Properties predicted by machine learning for known or invented materials (not calculations)

With ML-r²SCAN+rVV10, we obtain for Fe(110) on SiC(110) (zinc blende structure) (remark: this method failed a lab check) a work of separation of 3.8 J m-2.

Calculations on CuPd(110) on a Hf-terminated HfB2(0001) substrate with ML-r²SCAN+rVV10 (remark: this method failed a lab check) yield a work of separation of 4.9 J m-2.

Calculations on AgMg(110) on B-ended MgB2(10−14) (aluminium diboride structure) with ML-r²SCAN+rVV10 (remark: this method failed a lab check) yield a work of separation of 1.8 J m-2.

Calculations on Ir(001) on a CoSi(110) substrate with ML-r²SCAN+rVV10 (remark: this method failed a lab check) yield a work of separation of 4.7 J m-2.